Sc6Pa2TiBe2O17 (C2221) / ML-r2SCAN+U / mean electron mass: 8 electron masses
WAlInO₆ (#163) / ML-r2SCAN+rVV10 / mean electron mass: 1.0 electron masses
Rb3TiSnF18 (Pccm) / ML-DFT (r2SCAN) / mean electron mass: 31 electron masses
P₁₄H₁₄AgClNb₄O₆ (#15) / ML-r2SCAN+rVV10 / mean electron mass: 6 electron masses